BaBiH (No. 160) was studied in ML-r2SCAN+rVV10, where its electron effective mass equals 0.28 m_e.
AcAtS (No. 166) was studied in ML-r2SCAN+rVV10, where its electron effective mass equals 0.94 m_e.
Within ML-r2SCAN, Eu<sub>2</sub>FNa<sub>5</sub>O<sub>13</sub>Si<sub>4</sub> (No. 11) is found to have an electron effective mass of 34 m_e.
Within ML-r2SCAN+rVV10, Ca3Sn3Br5Cl2F5 (P-1) is found to have an electron effective mass of 0.76 m_e.
Ti2(CN2)N2 (C2/m) was studied in ML-r2SCAN+rVV10, where its electron effective mass equals 1.19 m_e.
Within ML-r2SCAN+U, F<sub>6</sub>Na<sub>2</sub>NiTl<sub>2</sub> (No. 12) is found to have an electron effective mass of 0.80 m_e.
C<sub>10</sub>H<sub>11</sub>BrO<sub>3</sub> (No. 9) was studied in ML-r2SCAN+rVV10, where its electron effective mass equals 6.9 m_e.
GeS<sub>3</sub>Tl<sub>2</sub> (No. 12) was studied in ML-r2SCAN+rVV10, where its electron effective mass equals 0.65 m_e.
BrIn<sub>4</sub>S<sub>5</sub>Tl (No. 31) was studied in ML-r2SCAN+rVV10, where its electron effective mass equals 0.52 m_e.
diiodine hexaoxide (No. 2) was studied in ML-r2SCAN, where its electron effective mass equals 0.83 m_e.
Within ML-r2SCAN+rVV10, CuC<sub>12</sub>O<sub>4</sub>H<sub>8</sub>Br<sub>2</sub> (No. 2) is found to have an electron effective mass of 15.9 m_e.
CuO<sub>7</sub>Sb<sub>2</sub>Sr (No. 2) was studied in ML-r2SCAN, where its electron effective mass equals 0.87 m_e.
Within ML-HSE06 with spin-orbit coupling where it matters, over all directions, Al<sub>3</sub>GeMgN<sub>5</sub> (No. 7) is found to have an electron effective mass of 0.32 m_e.
Within ML-r2SCAN, O<sub>6</sub>PdSbTm (No. 149) is found to have an electron effective mass of 2.47 m_e.
Within ML-r2SCAN, YAl4N5 (Cmmm) is found to have an electron effective mass of 0.42 m_e.
Within ML-r2SCAN, Na2HPO4 (P3112) is found to have an electron effective mass of 0.51 m_e.
Within ML-r2SCAN+rVV10, AcCe<sub>2</sub>Cs<sub>3</sub>Se<sub>6</sub> (No. 12) is found to have an electron effective mass of 17.1 m_e.
Within ML-r2SCAN+rVV10, AsBMg<sub>4</sub>Se<sub>4</sub> (No. 8) is found to have an electron effective mass of 0.38 m_e.
Within ML-r2SCAN+rVV10, C<sub>14</sub>H<sub>14</sub>N<sub>2</sub>O (No. 2) is found to have an electron effective mass of 5.8 m_e.
Within ML-r2SCAN+rVV10, HPRb<sub>2</sub>Zn (No. 11) is found to have an electron effective mass of 0.58 m_e.
Cd<sub>2</sub>Mg<sub>16</sub>Se<sub>3</sub>Sn<sub>2</sub>Te<sub>17</sub> (No. 5) was studied in ML-r2SCAN+rVV10, where its electron effective mass equals 0.58 m_e.
Within ML-r2SCAN, CdF<sub>8</sub>Mg<sub>2</sub>Sr (No. 164) is found to have an electron effective mass of 0.63 m_e.
As<sub>3</sub>Ge<sub>2</sub>NaSnZn (No. 31) was studied in ML-r2SCAN, where its electron effective mass equals 0.219 m_e.
KNa7TiCr14Cl45 (C2/m) was studied in ML-r2SCAN+U, where its electron effective mass equals 9.1 m_e.